Estimates, from a fitted model

For each compound: ML-estimated formation enthalpy [eV/atom]; ML-estimated melting temperature T_m [K]
europium(II) molybdate (EuMoO4) -2.76, 1666
Ta3Si -0.35, 2625
orthorhombic Ag2Pd (Fddd) -0.09, 1326
Ni3Bi -0.02, 1228
Nd3Ga -0.38, 1235
Sr3Ga2N4 -0.83, 1661
Cr6Ni3Pd18Pt2 -0.13, 1567
BaCdBr4 -1.81, 889
CrSiO4 -2.57, 1594
orthorhombic Al2GeO5 (Pnma) -2.92, 1994
FePbF6 -2.37, 797
Rb3NbS4 -1.40, 1149
ClH4Al(AsO4)2 -1.59, 779
Zr0.99La0.01C0.91 -1.05, 3626
Al2Ir -0.83, 1880
Sr2CdMoO6 -2.49, 1901
Ni2O2Zn -1.04, 1395
YH1.32F0.6 (Fm-3m) -1.65, 1469
V7P45 -0.27, 1143
KCo3 0.16, 1097
AgErF4 -3.26, 1119
Eu5Rh3 -0.47, 1095
Cu0.092Co0.828Cl -0.77, 781
Zn17Al3O7 -1.08, 1153
Bi5S6 -0.31, 1014
PrH3SO6 -2.02, 868
LiTe -0.83, 870
Tm3Al11 -0.36, 1415
SrZr(PO4)2 -3.16, 1727
Cs6Se13Te4Ge2 -0.71, 802
hexagonal Re3O (P-6m2) -0.36, 2533
Mg5In3 -0.13, 716